Properties predicted by machine learning for known or invented materials (not first-principles results):

* P4/nmm BaHfN2(001) on P63/m LaBr3(10-10): ML-r²SCAN+rVV10 with HSE06 band edges valence band offset of BaHfN₂ with respect to LaBr₃ 3.35 eV
* Ba₃In₂O₆(001) (I4/mmm) with a BP(110) (F4̄3m) overlayer: ML-r²SCAN+rVV10 with HSE06 band edges valence band offset of BP with respect to Ba₃In₂O₆ 0.81 eV
* C2/m Y2Si2O7(110) on I41/amd HfSiO4(100): ML-r²SCAN+rVV10 with HSE06 band edges valence band offset of Y₂Si₂O₇ with respect to HfSiO₄ 0.39 eV
* Fe(111) (Fd3̄m) with a GeTe(112̄0) (R3m) overlayer, lattice match 2: ML-r²SCAN+rVV10 with HSE06 band edges valence band offset of GeTe with respect to Fe 1.13 eV
* GeTe(112̄0) (R3m) with a Bi₂O₂Se(112) (I4/mmm) overlayer: ML-r²SCAN+rVV10 with HSE06 band edges valence band offset of Bi₂O₂Se with respect to GeTe -1.41 eV
* Pnma SrH2(100) on Fm-3m Ar(100): ML-r²SCAN+rVV10 with HSE06 band edges valence band offset of SrH₂ with respect to Ar 5.31 eV
* MgO₂H₂(0001) (P3̄m1) with an InPO₄(010) (Cmcm) overlayer: ML-r²SCAN+rVV10 with HSE06 band edges valence band offset of InPO₄ with respect to MgO₂H₂ -3.23 eV
* P21/m ZrS3(001) on R-3c CaCO3(0001): ML-r²SCAN+rVV10 with HSE06 band edges valence band offset of ZrS₃ with respect to CaCO₃ 0.34 eV
* I-42d AgInSe2(101) on R-3c InF3(01-12): ML-r²SCAN+rVV10 with HSE06 band edges valence band offset of AgInSe₂ with respect to InF₃ 4.84 eV
* WS₂(0001) (P6₃/mmc) with a WO₃(001) (P4/nmm) overlayer: ML-r²SCAN+rVV10 with HSE06 band edges valence band offset of WO₃ with respect to WS₂ -2.26 eV
* LaAlO₃(0001) (R3̄c) with a CaSnO₃(010) (Pnma) overlayer: ML-r²SCAN+rVV10 with HSE06 band edges valence band offset of CaSnO₃ with respect to LaAlO₃ 0.15 eV
* LaCuOS(101) (P4/nmm) with a MgCl₂(0001) (P3̄m1) overlayer: ML-r²SCAN+rVV10 with HSE06 band edges valence band offset of MgCl₂ with respect to LaCuOS -4.91 eV
* BaO₂(001) (I4/mmm) with a Ba₂In₂O₅(100) (Ima2) overlayer: ML-r²SCAN+rVV10 with HSE06 band edges valence band offset of Ba₂In₂O₅ with respect to BaO₂ 1.15 eV
* B(011̄2) (R3̄m) with a SrMg₂N₂(101̄1) (P3̄m1) overlayer: ML-r²SCAN+rVV10 with HSE06 band edges valence band offset of SrMg₂N₂ with respect to B -1.31 eV
* MgI₂(0001) (P3̄m1) with a BaZrO₃(110) (Pm3̄m) overlayer: ML-r²SCAN+rVV10 with HSE06 band edges valence band offset of BaZrO₃ with respect to MgI₂ -0.14 eV
* Immm Na2PtO2(011) on I-42d CuGaS2(101): ML-r²SCAN+rVV10 with HSE06 band edges valence band offset of Na₂PtO₂ with respect to CuGaS₂ 0.54 eV